Rough figures, taken from calculations and perturbed at random

Crystal & Symmetry & Case & Method & Kinetic barrier to long-range diffusion (in all three dimensions) [eV] \\
\hline
GaP & F-43m & interstitial Pt diffusion, zinc-blende, charge 0 & approximate r2SCAN & 1.05 \\